Approximate values from a learned model for materials that may not exist (not calculations).

[ML-r²SCAN+U] YCu2O4 (C2/c), (110) surface: ionization potential = 5.3 eV